This document contains no calculations or measurements, only machine-learned estimates of what each named method would give. Some random noise has been added.

Within estimated HSE06, the association energy (energy released on pairing, with all species neutral) for the 1NN complex of interstitial Mn with Si substituting for Se in zinc-blende ZnSe comes to 3.8 eV.
With the estimated HSE06 functional, the binding energy for bulk 2H-MoS2 with Ba occupying one Mo site sitting right next to Re on the Mo sublattice (remark: all defects neutral) works out to about 0.6 eV.
Next is substitutional Cr on the Si site as a nearest neighbour of the Al interstitial in 3C-SiC, where estimated HSE06 puts the defect binding energy (pair and separate parts all uncharged, positive means bound) at 2.58 eV.
The estimated HSE06 functional places the binding energy (energy released when two neutral defects form a neutral pair) for one Fe atom in place of a host N atom and the B_i defect on neighbouring sites in Si2N2O (Cmc21) at 6.2 eV.
